Approximate values from a learned model for materials that may not exist (not simulated directly):

Crystal; Method; Remark; Predicted gap without tail states [eV]
non-crystalline Ga₁₆Ge₁₁As₁₇Te₃₄S₂₂ (at.%); ML-r²SCAN+D3; a learned potential made the glass; 1.3